Machine-learning estimates, not calculations

Within surrogate r²SCAN+rVV10, Pbca PdSe2(001) on top of P63mc InN(11-20) is found to have a work of separation of 0.7 J/m². Pm-3m YMg(100) on top of R-3m CaGa2As2(10-14) was studied in surrogate r²SCAN+rVV10 (remark: this method failed a lab check: work of separation), where its work of separation equals 2.1 J/m². Within surrogate r²SCAN+rVV10, P63/mmc Hf(0001) on P-3m1 SrZn2As2(10-11) (remark: this method failed a lab check: work of separation) is found to have a work of separation of 1.9 J/m². P63/mcm Zr5Si3(10-10) on top of Pm-3m Ba3SnO(110) was studied in surrogate r²SCAN+rVV10, where its work of separation equals 1.4 J/m². P42/mnm MgF2(100) on top of F-43m AgI(100) was studied in surrogate r²SCAN+rVV10, where its work of separation equals 0.3 J/m². Within surrogate r²SCAN+rVV10, P63/mmc PtSb(10-10) on top of P4/mmm Ba2Nb5O9(001) is found to have a work of separation of 1.2 J/m². the GaPO4(01−12)/Zr(0001) interface was studied in surrogate r²SCAN+rVV10 (remark: this method failed a lab check: a work of adhesion's change between two substrates), where its work of separation equals 2.5 J/m². Within surrogate r²SCAN+rVV10, the Mo2N(101)/Li(110) interface (remark: this method has passed no lab check, and failed one on pairs that react) is found to have a work of separation of 2.5 J/m². Fd-3m YPt2(111) on top of Im-3m Na(110) was studied in surrogate r²SCAN+rVV10, where its work of separation equals 1.6 J/m². Co(0001) on Si3N4(0001) (α-silicon nitride structure) was studied in surrogate r²SCAN+rVV10 (remark: this method failed its lab check), where its work of separation equals 2.7 J/m². R-3m KNdTe2(10-14) on top of P21/m TiS3(10-1) was studied in surrogate r²SCAN+rVV10, where its work of separation equals 0.6 J/m². Cmcm Pd3Te2(021) on top of P4/mbm YB4(100) was studied in surrogate r²SCAN+rVV10, where its work of separation equals 2.6 J/m². Within surrogate r²SCAN+rVV10, C2/m Ga2O3(100) on top of Fddd SrN6(001) is found to have a work of separation of 0.5 J/m². Within surrogate r²SCAN+rVV10, the ReB2(10−10)/Ce(111) interface (remark: this method has passed no lab check, and failed one on pairs that react) is found to have a work of separation of 4.2 J/m². P4/mmm NbIr(100) on top of I4/mmm PbF4(001) was studied in surrogate r²SCAN+rVV10 (remark: this method failed a lab check: work of separation), where its work of separation equals 6.6 J/m². Within surrogate r²SCAN+rVV10, I4/mcm Ta2Ni(110) on top of P63/m LaBr3(11-20) (remark: this method failed a lab check: work of separation) is found to have a work of separation of 1.1 J/m².